# Predictions of a model fitted to DFT for possibly hypothetical materials

ML-r2SCAN+rVV10 with HSE06 band edges predicts that an Al(001) coating on monazite-structured LaPO4(001) has an electron Schottky barrier of 2.6 eV. ML-HSE06 predicts that Rh2Ba3O8 (space group C2/c) has a predicted energy gap of 1.5 eV. ML-r2SCAN+rVV10 predicts that a CuAu(101) coating on zabuyelite-structured Li2CO3(001) (remark: this method failed a lab check) has a separation work of 0.4 J m⁻². ML-r2SCAN+rVV10 predicts that TaB(010) grown on MgWO4(110) (remark: this method failed a lab check) has an ideal work of separation (W_sep) of 2.6 J m⁻². ML-r2SCAN gives ZrHfBa2N4 (space group P4mm) (remark: without LO-TO splitting) a highest optical phonon frequency at Γ of 730 cm⁻¹. ML-r2SCAN predicts that the (001) facet of AgTiZrHf (space group P4mm) has a vacuum work function of 3.9 eV. ML-r2SCAN predicts that a solid solution of palladium in aluminum at a temperature of 450 K has a free energy change per solute atom on segregation from the bulk to grain boundaries of -0.4 eV. ML-HSE06 gives Os4ThP12 (space group Im-3) a predicted energy gap of 0.7 eV. ML-HSE06 with spin–orbit coupling gives the interface of Zn0.4375Cd0.5625Se with GaAs0.5Sb0.5, (001) orientation, at the in-plane lattice constant of InP (remark: this method failed a lab check) a conduction band discontinuity ΔEc (positive if higher in GaAs0.5Sb0.5) of 0.3 eV. ML-r2SCAN on a learned potential's paths predicts that N vacancy diffusion in NiCaSiN (space group P4/nmm) (path: the easiest) has a diffusion barrier of 2.2 eV. ML-r2SCAN+U and HSE06 predicts that Al2NiO5 (space group P2_1/m) has an optical permittivity ε_opt of 5.0. ML-r2SCAN+rVV10 predicts that C14H6K2O18Tb2 (space group P-1) has an effective mass (holes) of 9 m_0.